Estimated by a model fitted to DFT

GaP, Sc on the Ga site complexed with a H interstitial defect (Sc_{Ga}–H_{i}) by ML-estimated HSE06 (remark: shallow levels aren't counted) -> transition level ε(+/-) measured from the VBM 1.27 eV
zinc-blende BAs (F-43m), Hf diffusing interstitially, charge state 0 by ML-predicted r2SCAN -> migration barrier 2.77 eV
beta-Ga2O3, I on the O site complexed with Li on the Ga site (I_{O}–Li_{Ga}) by surrogate HSE06 (remark: shallow levels aren't counted) -> transition level ε(+/-) measured down from the CBM 2.18 eV
GaAs, Li interstitial defect complexed with a N interstitial defect (Li_{i}–N_{i}) by surrogate HSE06 -> association energy for Fermi level at the conduction band minimum (positive if bound) 0.89 eV
rhombohedral LaAlO3 (R-3c), O antisite on the Al site complexed with a missing La atom (O_{Al}–V_{La}) by ML-estimated HSE06 -> association energy for (O_{Al}-V_{La})[2-] formed from O_{Al}[+] + V_{La}[3-] (positive if bound) 0.9 eV
zircon-type ZrSiO4, Mg on the Zr site complexed with a Cu interstitial defect (Mg_{Zr}–Cu_{i}) by estimated HSE06 (remark: shallow levels aren't counted) -> donor ionization energy (+/0) 5.43 eV
GaN, Nb on the Ga site complexed with Ta on the Ga site (Nb_{Ga}–Ta_{Ga}) by ML-HSE06 -> association energy for Fermi level at the conduction band minimum (positive if bound) 0.73 eV
α-quartz GeO2 (P3_121), V_{O}-mediated C_{O} diffusion, charge state -2 by estimated r2SCAN -> migration barrier 3.44 eV
β-Si3N4 (P6_3/m), Sb diffusing interstitially, charge state 0 by estimated HSE06 -> migration barrier 0.27 eV
wurtzite ZnO (P63mc), Sc on Zn's site next to interstitial Ni by ML-HSE06 -> association energy for (Sc_{Zn}-Ni_{i})[+] formed from Sc_{Zn}[+] + Ni_{i}[0] (positive if bound) 0.07 eV
HfZrO4 (Pc), Na on the Hf site complexed with Ti on the Hf site (Na_{Hf}–Ti_{Hf}), compositionally ordered alloy by ML-HSE06 -> association energy for (Na_{Hf}-Ti_{Hf})[+] formed from Na_{Hf}[+] + Ti_{Hf}[0] (positive if bound) 0.49 eV
MgO, F on the O site complexed with In on the Mg site (F_{O}–In_{Mg}) by surrogate HSE06 -> association energy for (F_{O}-In_{Mg})[2+] formed from F_{O}[+] + In_{Mg}[+] (positive if bound) -0.64 eV
anatase (TiO2), As on the O site complexed with a missing Ti atom (As_{O}–V_{Ti}) by surrogate HSE06 (remark: shallow levels aren't counted) -> transition level ε(5+/3+) measured down from the CBM 2.34 eV
C (Fd-3m), Be at a substitutional site complexed with Bi at a substitutional site (Be_{C}–Bi_{C}) by estimated HSE06 -> association energy for neutral defects (positive if bound) 6.5 eV
monoclinic ZrO2 (P21/c), Fe on Zr's site next to interstitial N by surrogate HSE06 -> association energy for Fermi level at the conduction band minimum (positive if bound) -0.56 eV
cubic In2O3, Lu on the In site complexed with a Cu interstitial defect (Lu_{In}–Cu_{i}) by ML-predicted HSE06 -> association energy for (Lu_{In}-Cu_{i})[+] formed from Lu_{In}[0] + Cu_{i}[+] (positive if bound) 0.15 eV
α-Al2O3, P on the O site complexed with a missing Al atom (P_{O}–V_{Al}) by ML-HSE06 -> association energy for (P_{O}-V_{Al})[5+] formed from P_{O}[4+] + V_{Al}[+] (positive if bound) 7.78 eV
3C-SiC, F on the Si site complexed with Mg on the C site (F_{Si}–Mg_{C}) by surrogate HSE06 -> association energy for Fermi level at the conduction band minimum (positive if bound) 3.78 eV
alpha-quartz SiO2 (P3_221), Sn on the Si site complexed with a missing Si atom (Sn_{Si}–V_{Si}) by surrogate HSE06 (remark: shallow levels aren't counted) -> transition level ε(2-/4-) measured from the VBM 5.72 eV
HfO2 (Pca2_1), B on the Hf site complexed with Mg on the Hf site (B_{Hf}–Mg_{Hf}) by ML-estimated HSE06 -> association energy for (B_{Hf}-Mg_{Hf})[4-] formed from B_{Hf}[2-] + Mg_{Hf}[2-] (positive if bound) -0.26 eV
AlN, Zr on the Al site complexed with a Ni interstitial defect (Zr_{Al}–Ni_{i}) by ML-predicted HSE06 (remark: shallow levels aren't counted) -> transition level ε(3+/2+) measured from the VBM 0.43 eV
ZnTe, Be on the Zn site complexed with a missing Zn atom (Be_{Zn}–V_{Zn}) by surrogate HSE06 -> association energy for neutral defects (positive if bound) 0.14 eV
diamond cubic Si (Fd-3m), Al on Si's site next to Ga on Si's site by estimated HSE06 -> association energy for (Al_{Si}-Ga_{Si})[0] formed from Al_{Si}[-] + Ga_{Si}[-] + 2 h⁺ (positive if bound) 0.6 eV
CaF2 (Fm-3m), Re on the Ca site complexed with an O interstitial defect (Re_{Ca}–O_{i}) by surrogate HSE06 -> association energy for Fermi level at the conduction band minimum (positive if bound) -0.79 eV
wurtzite BeO, Na on the Be site complexed with a Co interstitial defect (Na_{Be}–Co_{i}) by ML-predicted HSE06 -> association energy for Fermi level at the conduction band minimum (positive if bound) -0.83 eV
2H-WSe2, F on the Se site complexed with a Li interstitial defect (F_{Se}–Li_{i}) by surrogate HSE06 (remark: shallow levels aren't counted) -> transition level ε(+/0) measured from the VBM 0.79 eV
2H-WS2 (P63/mmc), Ga on W's site next to interstitial N by ML-HSE06 (remark: shallow levels aren't counted) -> acceptor ionization energy (0/-) 0.45 eV
cubic Sc2O3, S on the O site complexed with S on the O site (S_{O}–S_{O}) by surrogate HSE06 -> association energy for (S_{O}-S_{O})[4+] formed from S_{O}[2+] + S_{O}[2+] (positive if bound) 0.76 eV
zinc-blende SiGe (F-43m), B on the Si site complexed with Pd on the Ge site (B_{Si}–Pd_{Ge}), compositionally ordered alloy by surrogate HSE06 -> association energy for neutral defects (positive if bound) 0.6 eV
bixbyite Y2O3 (Ia-3), P diffusing interstitially, charge state +1 by surrogate HSE06 -> migration barrier 1.59 eV
Ge, As at a substitutional site complexed with a Li interstitial defect (As_{Ge}–Li_{i}) by ML-HSE06 (remark: shallow levels aren't counted) -> transition level ε(2+/0) measured from the VBM 0.56 eV
tetragonal SrTiO3 (I4/mcm), Ag on Sr's site next to Y on Sr's site by ML-estimated HSE06 -> association energy for (Ag_{Sr}-Y_{Sr})[0] formed from Ag_{Sr}[-] + Y_{Sr}[+] (positive if bound) -0.04 eV